Estimated by a model fitted to DFT

1. Y2O3 (Ia-3), migration of interstitial Ti, bixbyite, charge +3: surrogate HSE06 kinetic barrier to long-range diffusion 1.93 eV
2. SiC, As(C) diffusing via V(C) in the 0 charge state, 4H: estimated r2SCAN diffusion barrier 4.24 eV